Surrogate-model predictions

[surrogate HSE06] α-quartz SiO2, complex of Zn on the Si site and an extra, interstitial F atom: binding energy associated with Zn_Si(0) + F_i(+1) → Zn_Si–F_i(+1) = 1.2 eV